Compound & Space group & Theory & Estimated E$_g$ [eV] \\
\hline
CsAsS3 & P21 & ML-DD-RSH-CAM with spin-orbit coupling & 3.62 \\